Li3Pt2Ga in Fd-3m by ML-DFT (r2SCAN) => first-moment Debye temperature 412 K
Cu3PTe3S in Cm by ML-DFT (r2SCAN) => first-moment Debye temperature 296 K
C16H16N2O4 in P212121 by ML-DFT (r2SCAN) => first-moment Debye temperature 2153 K
Zn3Se2S in Cc by ML-r2SCAN+rVV10 => first-moment Debye temperature 337 K
ScInS2 in R-3m by ML-DFT (r2SCAN) => first-moment Debye temperature 327 K
SbAsTeS2 in R3m by ML-r2SCAN+rVV10 => first-moment Debye temperature 264 K
Ag3BiBa2O6 in C2/m by ML-DFT (r2SCAN) => first-moment Debye temperature 454 K
LaTa8Ga7O32 in R3c by ML-DFT (r2SCAN) => first-moment Debye temperature 729 K
Zr3AlC2 in C222 by ML-DFT (r2SCAN) => first-moment Debye temperature 600 K
FeRuGe in Pnma by ML-DFT (r2SCAN) => first-moment Debye temperature 348 K
HfCd2SnP2Se2S7 in C2/m by ML-r2SCAN+rVV10 => first-moment Debye temperature 384 K
Mg10Al5Ag23Sn32 in F-43m by ML-DFT (r2SCAN) => first-moment Debye temperature 227 K
Li2PbMgO4 in I-4m2 by ML-DFT (r2SCAN) => first-moment Debye temperature 613 K
Ag2CdSiS4 in Pnnm by ML-r2SCAN+rVV10 => first-moment Debye temperature 396 K
WPtIn in F-43m by ML-DFT (r2SCAN) => first-moment Debye temperature 248 K
Ti3V13 in Amm2 by ML-DFT (r2SCAN) => first-moment Debye temperature 375 K
Ag3TaTe4 in P-43m by ML-r2SCAN+rVV10 => first-moment Debye temperature 215 K
ZnSr2Se3 in Cc by ML-DFT (r2SCAN) => first-moment Debye temperature 235 K
Gd3Ga5O12 in Pna21 by ML-DFT (r2SCAN) => first-moment Debye temperature 679 K
Li2MnBe4SnSe8 in Pm by ML-DFT (r2SCAN) => first-moment Debye temperature 465 K
NbPt in Pmma by ML-DFT (r2SCAN) => first-moment Debye temperature 282 K
ZnFe3(PO4)3 in Imma by ML-r2SCAN+U => first-moment Debye temperature 893 K
Ba4Ti3O10 in Fmm2 by ML-DFT (r2SCAN) => first-moment Debye temperature 580 K
LiF in Fm-3m by ML-DFT (r2SCAN) => first-moment Debye temperature 640 K